Surrogate-model predictions

Within ML-predicted r2SCAN+rVV10, platinum (111) on top of aluminum fluoride (10−10) (remark: this method failed a lab check: a work of adhesion's change between two substrates) is found to have a W_sep of 0.28 J m⁻².
Within ML-predicted r2SCAN+rVV10, I4/mcm dimolybdenum boride (001)/Fd-3m zinc aluminate (100) (remark: this method failed a lab check: work of separation) is found to have a W_sep of 3.51 J m⁻².
Pnma titanium monoboride (001)/Fm-3m lanthanum monoselenide (100) was studied in ML-predicted r2SCAN+rVV10, where its W_sep equals 1.99 J m⁻².
Within ML-predicted r2SCAN+rVV10, P4/nmm Bi2OS2 (001)/P63/mmc Al5C3N (0001) is found to have a W_sep of 0.53 J m⁻².
Pnnm copper diselenide (001)/P6/mmm tantalum diboride (10-12) was studied in ML-predicted r2SCAN+rVV10, where its W_sep equals 3.21 J m⁻².
Fm-3m dysprosium dihydride (111)/Fm-3m niobium nitride (100) was studied in ML-predicted r2SCAN+rVV10, where its W_sep equals 2.1 J m⁻².
Pm-3m ZrRu(111) on Fm-3m Co(111) was studied in ML-predicted r2SCAN+rVV10, where its W_sep equals 3.99 J m⁻².
Pm-3m PrCd (110)/Fm-3m copper (100) was studied in ML-predicted r2SCAN+rVV10, where its W_sep equals 2.57 J m⁻².
P63/m Ti3Se4 (10-10)/Fm-3m calcium (111) was studied in ML-predicted r2SCAN+rVV10, where its W_sep equals 1.54 J m⁻².
P4/nmm Ta2Se (001)/I41/amd molybdenum monoboride (001) was studied in ML-predicted r2SCAN+rVV10, where its W_sep equals 0.68 J m⁻².
R-3m NaTmS2 (0001)/P4/nmm lanthanum oxyfluoride (101) was studied in ML-predicted r2SCAN+rVV10, where its W_sep equals 0.67 J m⁻².
P63/mmc cadmium (10-10)/Pnma nickel monosilicide (011) was studied in ML-predicted r2SCAN+rVV10, where its W_sep equals 1.86 J m⁻².
P63/mmc titanium monoselenide (10-10)/Pm-3n trimolybdenum silicide (100) was studied in ML-predicted r2SCAN+rVV10, where its W_sep equals 2.49 J m⁻².
Fm-3m thorium monoselenide (100)/P-3m1 titanium diselenide (0001) was studied in ML-predicted r2SCAN+rVV10, where its W_sep equals 1.49 J m⁻².
Imm2 Cu2SnTe3(101) on Cmcm ZrSi(010) was studied in ML-predicted r2SCAN+rVV10, where its W_sep equals 1.21 J m⁻².
Cmcm hafnium disilicide (010)/Fm-3m thulium nitride (100) was studied in ML-predicted r2SCAN+rVV10 (remark: this method failed a lab check: work of separation), where its W_sep equals 2.32 J m⁻².
Within ML-predicted r2SCAN+rVV10, P63/mmc terbium (10-10)/Pnma chrome carbide (100) is found to have a W_sep of 3.93 J m⁻².
Within ML-predicted r2SCAN+rVV10, Pm-3m NiAl(110) on I4/mmm Ba2ZrO4(001) (remark: this method failed a lab check: work of separation) is found to have a W_sep of 1.26 J m⁻².
Within ML-predicted r2SCAN+rVV10, Ibam Ba2ZnBi2 (010)/P63mc cadmium selenide (11-20) is found to have a W_sep of 0.82 J m⁻².
Within ML-predicted r2SCAN+rVV10, C2/c Li3TaO4(001) on Cmce Ba2PdF6(100) is found to have a W_sep of 1.09 J m⁻².
Within ML-predicted r2SCAN+rVV10, I4/mcm Zr2Ni (101)/Pbam Ru5Si3 (010) is found to have a W_sep of 4.59 J m⁻².
Pmmn Cu3Al (021)/R-3m thallium bismuth sulfide (0001) was studied in ML-predicted r2SCAN+rVV10 (remark: this method failed a lab check: work of separation), where its W_sep equals 0.56 J m⁻².
Within ML-predicted r2SCAN+rVV10, P42/mnm iridium oxide (100)/Fd-3m TiW (111) [bcc (111)] is found to have a W_sep of 6.76 J m⁻².
I4/mcm pentaniobium trisilicide (110)/Pm-3m TiRu (110) was studied in ML-predicted r2SCAN+rVV10, where its W_sep equals 4.16 J m⁻².
Within ML-predicted r2SCAN+rVV10, P-3m1 zirconium ditelluride (0001)/Cmcm BaCu4S3 (010) (remark: this method failed a lab check: work of separation) is found to have a W_sep of 0.48 J m⁻².
Fm-3m dysprosium dihydride (111)/P63/m Ti3Se4 (10-10) was studied in ML-predicted r2SCAN+rVV10, where its W_sep equals 1.46 J m⁻².
Within ML-predicted r2SCAN+rVV10, F-43m beryllium selenide (110)/F-43m gallium antimonide (110) is found to have a W_sep of 0.21 J m⁻².
Within ML-predicted r2SCAN+rVV10, I41/amd hafnium silicate (100)/Pnma barium cerate (010) is found to have a W_sep of 1.84 J m⁻².
Within ML-predicted r2SCAN+rVV10, R-3m Pt2Te3 (0001)/Cmcm titanium disilicide (001) is found to have a W_sep of 0.85 J m⁻².
C2/m Sr2Ru3O10(100) on P6422 TaSi2(0001) was studied in ML-predicted r2SCAN+rVV10, where its W_sep equals 2.6 J m⁻².
Within ML-predicted r2SCAN+rVV10, platinum (111) on top of Ti-terminated titanium tin carbide (0001) (remark: this method has passed no lab check, and failed one on pairs that react) is found to have a W_sep of 6.09 J m⁻².
Within ML-predicted r2SCAN+rVV10, Im-3m tungsten (100)/Ia-3 indium oxide (100) (remark: this method failed a lab check: work of separation) is found to have a W_sep of 3.23 J m⁻².